Estimated by a model fitted to DFT

α-quartz SiO2, P on O's site next to Se on O's site; surrogate HSE06 (remark: shallow levels aren't counted); E(+1/0) − E_VBM: 3.58 eV